Estimates, from a fitted model

For each compound: ML-estimated energy gap [electron volts]; ML-estimated bulk modulus [gigapascals]; ML-estimated Debye temperature [kelvin]; ML-estimated average volume per atom [Å³ per atom]; ML-estimated hardness H [GPa]
LiSrAsS₄: 2.78 31.7 264 23 1.81
Na₂Ga₃CuS₆: 2.59 47.5 292 21 2.70
Bi₁.₂₉Sb₀.₇₁Te₂S (space group R3̄m): 0.29 41.3 176 31 0.87
MnTlW₂O₈: 2.59 78 270 13.9 4.23
Sr2CuSeS2Cl6: 2.37 29.5 213 26 1.25
CsYZn₀.₈Cd₀.₂Se₃: 2.46 26.7 183 30 1.82
V₄InO₈: 0.56 201 553 10.5 11.7
In₀.₈₅Al₀.₁₅Te₀.₉₉: 0.64 27.0 165 31 1.20
Li2Al2SiS6: 4.43 35.8 375 20 3.40
Sr4Ga5CuSe12: 1.97 43.1 229 26 2.85
Rb₂NaFeCl₆: 2.20 22.5 211 26 1.12
Mg2PbO4: 2.79 137 440 11.8 7.3
Cs2.92Rb0.08Sc2Cl9: 5.26 17.6 191 30 1.01
RbPd₂Br₅: 1.67 13.3 126 30 1.00
GdSr₃FeO₆: 2.49 123 416 14.5 6.6
LiAuSiSe4: 1.67 28.3 183 24 1.73
Cu₁.₈₄Co₀.₁₆O (space group Pn3̄m): 2.37 117 200 12.6 2.53
Li₂Eu₃Sn₂Se₈: 1.64 35.3 192 27 1.88
PV₂AgS₁₀: 1.40 21.6 221 22 1.96
ordered Mg₀.₅Cd₀.₅F₂: 8.07 93 393 12.0 2.44
CdCsScSe₃: 2.14 27.3 179 29 1.68
RbI₀.₉₄S₀.₀₆: 5.23 11.8 111 48 0.127
ZnAl₄Bi₆Se₉S₇: 1.19 38.4 199 25 1.44
Se₀.₉S₀.₁O₂: 4.25 31.3 238 14.6 2.52
NaAl₀.₀₅In₀.₉₅S₂: 2.74 49.4 301 21 1.59
EuBiSb₂O₈: 3.07 130 387 13.1 8.5
Mg₃In₂S₁₁As₂: 2.48 33.4 268 23 2.12
Rh0.03Co0.97AlN2: 1.49 203 630 10.2 12.3
K₆Nb₃.₅₉Ta₀.₄₁S₂₅: 1.95 19.3 219 25 1.42
SrMg₆In₆Se₁₆: 2.22 39.0 206 26 2.16
K₂SnS₃: 2.84 18.7 195 29 0.98
CO1.4Se0.6: 5.47 6.1 156 20 2.20